Estimates from a network trained on simulations for materials that may not exist

Within ML-r2SCAN+rVV10, In₅Se₅Cl in P2₁/m, no. 11 is found to have a hole mass of 0.72 m_0.
Within ML-r2SCAN+rVV10, monolayer WSSe (S side down) on Ru(10-11) is found to have a work per unit area to rigidly separate the interface of 1.58 J/m².
the Ni host with Hg solute at T = 700 K was studied in ML-DFT (r2SCAN), where its GB segregation free energy equals -0.79 eV.
The (001) surface of Sc6SnS5 in C2/m was studied in ML-DFT (r2SCAN), where its workfunction equals 3.65 eV.
Within ML-DFT (r2SCAN), V_O⁰ in indium borate in R3̄c, no. 167 (under oxygen-rich conditions) is found to have a defect formation enthalpy ΔH_f of 5.93 eV.
Fe and Y on each other's sites in YFe4C12 in Pmmm (charge: 0) was studied in ML-DFT (r2SCAN), where its antisite pair formation energy (nearby sites) equals 5.81 eV.
an AlSb/AlAs₁₋ₓSbₓ (x = 0.625) heterostructure, (001) orientation, at the in-plane lattice constant of CdSe was studied in ML-HSE06 + SOC (remark: this method failed a lab check), where its conduction band offset (AlAs₀.₃₇₅Sb₀.₆₂₅ relative to AlSb) equals -0.21 eV.
Within ML-DFT (r2SCAN), the C_Ge + Ge_C antisite pair in germanium carbide in F4̄3m, no. 216 (charge: 0) is found to have an antisite pair formation energy (nearby sites) of 5.74 eV.
Within ML-DFT (r2SCAN), Ga₅Mo in R3̄c, no. 167 (remark: without LO-TO splitting) is found to have a highest Γ-point phonon frequency of 286 1/cm.
Rb3GaN2 in P63/mmc was studied in ML-DFT (LDA), where its modulus of rigidity equals 11.1 GPa.
The (112) surface plane of Cu₄Zn₁₃VLi₅ in Pbcm, no. 57 was studied in an ML model of the study of adsorption in HSE06+D4 (starting from r2SCAN's structures), where its adsorption energy of hydrogen from HSE06 with the D4 dispersion correction equals -0.59 eV.
Within ML-DFT (r2SCAN), TaRh3 on InGaAs2(001) is found to have an interface energy E_int of 0.83 J/m².